compound; space group; case; functional; remark; result
Ge7Ir5PtRh3; Pm; -; ML-DFT-r2SCAN; -; plasma energy 3.69 eV
Se4Sn3Zn; Pm-3m; migration of the Se interstitial, path: the easiest; ML-r²SCAN+rVV10 on a learned potential's paths; -; diffusion energy barrier 0.31 eV
Ag2BaF2SrTe2; P4mm; point defect Li_Sr; ML-DD-RSH-CAM; further charges may be stable; (0/-) level relative to the valence band maximum 0.06 eV
CoSi(110) deposited on SeO2(100); -; -; ML-r²SCAN+rVV10 with HSE06 band edges; this method failed a lab check; E_c − E_F at the interface 1.87 eV
Hf6Si; Cmm2; -; ML-DFT-r2SCAN; -; estimated bandgap energy 0.00 eV
Br2O23Te7Tl6; R-3; temperature: 300; ML-r²SCAN+rVV10; -; direction-averaged phonon thermal conductivity of the isotopically pure crystal at 300 K from the Boltzmann transport equation with r2SCAN 0.59 W/(m·K)
Ga2Mg7O10; P1; -; ML-r²SCAN+U; -; E_form -2.77 eV atom⁻¹
ZrPd3/AlAs(110) metal-semiconductor junction; -; -; ML-DFT-r2SCAN; -; interfacial energy 1.00 J m-2